* LaTbGe2S2 [Pnma]: ML-r2SCAN Im ε_inter at ħω = 0.5 eV 15.2
* titanium vanadium silicide Ti5V5Si6 [Amm2]: ML-r2SCAN Im ε_inter at ħω = 0.5 eV 63
* niobium chromium boride NbCrB4 [P6/mmm]: ML-r2SCAN Im ε_inter at ħω = 0.5 eV 66
* yttrium iridium telluride Y3IrTe2 [Immm]: ML-r2SCAN+rVV10 Im ε_inter at ħω = 0.5 eV 20.1
* Ir-Pt compound IrPt3 [Pm-3m]: ML-r2SCAN Im ε_inter at ħω = 0.5 eV 162
* In2NiPt [Fmmm]: ML-r2SCAN Im ε_inter at ħω = 0.5 eV 58
* copper tin telluride CuSnTe2 [R-3m]: ML-r2SCAN+rVV10 Im ε_inter at ħω = 0.5 eV 14.6
* Ca5Ge3Ni [P63/mcm]: ML-r2SCAN Im ε_inter at ħω = 0.5 eV 17.8